Estimates, from a fitted model

# ML-estimated elastic constant C33 [GPa]; ML-estimated room-temperature thermal conductivity [W/mK]
NaYZn3F10 is 121 1.98
Y0.95La0.05MnSbO is 96 3.35
NaC3 is 75 14.2
KTlF4 is 70 1.49
KNiI3 (P63cm) is 35.3 0.76
Ti0.7Al1.3 is 206 35.8
CsEuO2 is 110 2.56
LuCo2Ge2N is 279 13.8
Zn0.982Cd0.018O2H2 is 58 5.9
HoV6In6 is 223 3.95
Lu0.8Yb0.2TaO4 is 292 3.07
Sc2Cr2FeTe7 is 82 1.16
Yb0.05Tm0.95 (P63/mmc) is 73 10.6
Al2.85P1.15 (P63/mmc) is 135 14.6
Fe0.3B0.7N is 466 31.4
Br3GdO9 (P63) is 60 1.64
Ca3Yb3Zn2Si14N25 is 325 9.2
MgGe2 is 103 10.7
MgBrF (P4/nmm) is 48.3 3.70
CaIF is 20.7 2.33
Lu7Fe3PS16 is 103 1.70
TlAsS4 is 37.9 1.11
RuOsS4 (I41md) is 380 16.6
Fe0.97Ni0.03CO3 is 133 4.28